ML estimates for known or invented materials:

When ordered Sr$_{0.5}$Ca$_{1.5}$SnF$_8$ [P4/m, #83] is calculated with ML-r2SCAN meta-GGA, the Poisson ratio is 0.317.

When MnIr$_3$Ge$_2$ [P-3m1, #164] is calculated with ML-r2SCAN meta-GGA, the Poisson ratio is 0.378.

When EuScO$_3$ [Pnma, #62] is calculated with ML-r2SCAN+U, the Poisson ratio is 0.286.

We ran ML-r2SCAN meta-GGA on AuFeAl$_4$ [P2$_1$/m, #11] and found that its Poisson ratio is 0.273.

When TlZn$_7$H$_{14}$Cl$_5$ [P1, #1] is calculated with ML-r2SCAN meta-GGA, the Poisson ratio is 0.299.

We ran ML-r2SCAN meta-GGA on Zr3Bi2 [I4/mmm] and found that its Poisson ratio is 0.305.

We ran ML-r2SCAN+rVV10 on NaCa$_2$Se [P4/nmm, #129] and found that its Poisson ratio is 0.251.

We ran ML-r2SCAN+rVV10 on CsNdTe$_2$ [R-3m, #166] and found that its Poisson ratio is 0.255.

We ran ML-r2SCAN+rVV10 on BaSnBi$_2$ [C2/c, #15] and found that its Poisson ratio is 0.339.

When Mg4Cu3As [R-3m] is calculated with ML-r2SCAN meta-GGA, the Poisson ratio is 0.322.

When LaNi$_4$Ge$_{12}$ [Im-3, #204] is calculated with ML-r2SCAN meta-GGA, the Poisson ratio is 0.358.

When ordered Ba$_{0.5}$Ca$_{0.5}$AsP [C2, #5] is calculated with ML-r2SCAN meta-GGA, the Poisson ratio is 0.243.

We ran ML-r2SCAN meta-GGA on Ba6O3AsF2 [P4/mmm] and found that its Poisson ratio is 0.296.

When NbRuB$_2$ [Amm2, #38] is calculated with ML-r2SCAN meta-GGA, the Poisson ratio is 0.276.

We ran ML-r2SCAN meta-GGA on Ba$_2$Ru$_2$Al [C2/c, #15] and found that its Poisson ratio is 0.326.

We ran ML-r2SCAN meta-GGA on HfRuSi [P-62m, #189] and found that its Poisson ratio is 0.272.

When SrCuSn [Imm2, #44] is calculated with ML-r2SCAN meta-GGA, the Poisson ratio is 0.237.

When Sr2As2Se5 [P21] is calculated with ML-r2SCAN+rVV10, the Poisson ratio is 0.285.

When Pd$_3$In [I4/mmm, #139] is calculated with ML-r2SCAN meta-GGA, the Poisson ratio is 0.354.

We ran ML-r2SCAN+rVV10 on BaSr$_2$Zn$_3$Si$_3$O$_{12}$ [Pna2$_1$, #33] and found that its Poisson ratio is 0.303.

We ran ML-r2SCAN+rVV10 on La5P4Te [Immm] and found that its Poisson ratio is 0.251.

We ran ML-r2SCAN meta-GGA on OPt$_6$Ga [P4/mmm, #123] and found that its Poisson ratio is 0.398.

When Ba$_5$Mg$_9$Ta$_2$In$_4$Ru$_{10}$ [P4/mmm, #123] is calculated with ML-r2SCAN meta-GGA, the Poisson ratio is 0.264.

When ordered CrSe$_{1.5}$Te$_{0.5}$ [P3m1, #156] is calculated with ML-r2SCAN+rVV10, the Poisson ratio is 0.276.

When Sr$_3$La$_2$In$_{11}$Ag$_9$Ru [Cm, #8] is calculated with ML-r2SCAN meta-GGA, the Poisson ratio is 0.325.

We ran ML-r2SCAN meta-GGA on Hf$_2$Ir$_2$GaSb [I-42d, #122] and found that its Poisson ratio is 0.324.

We ran ML-r2SCAN+rVV10 on Sr$_2$HfSi$_2$O$_8$ [P4/mmm, #123] and found that its Poisson ratio is 0.290.

We ran ML-r2SCAN meta-GGA on Zr2Sn3PdRh13 [Fmmm] and found that its Poisson ratio is 0.316.

We ran ML-r2SCAN meta-GGA on YCuAuSn$_2$ [P4/nmm, #129] and found that its Poisson ratio is 0.381.

When Cu$_2$AuP [P2$_1$/m, #11] is calculated with ML-r2SCAN meta-GGA, the Poisson ratio is 0.389.

When RhAlGa$_2$ [Cmcm, #63] is calculated with ML-r2SCAN meta-GGA, the Poisson ratio is 0.344.

When TbAgSn [P6$_3$mc, #186] is calculated with ML-r2SCAN meta-GGA, the Poisson ratio is 0.252.